{"formula": "ZrO2/BaCr interface, interfacial oxygen 2 nm⁻²", "xc": "ML-r2SCAN", "remark": "a learned potential made the glass; this method failed a lab check", "effective work function [eV]": 3.5}
{"formula": "HfO2/IrSi interface", "xc": "ML-r2SCAN", "remark": "a learned potential made the glass; this method failed a lab check", "effective work function [eV]": 4.1}
{"formula": "HfSiO4/largely disordered Al3Be interface, interfacial oxygen 4.5 nm⁻²", "xc": "ML-r2SCAN", "remark": "a learned potential made the glass; this method failed a lab check", "effective work function [eV]": 3.8}
{"formula": "crystalline MoTiC2 on amorphous Al2O3 with 2 O/nm² between them", "xc": "ML-r2SCAN", "remark": "a learned potential made the glass; this method failed a lab check", "effective work function [eV]": 5.0}